Surrogate-model predictions

[surrogate r2SCAN+rVV10] Pm-3m YAg(111) on I4/mmm Ba4As2O(101) (remark: this method failed a lab check: work of separation): work of separation = 1.34 J/m²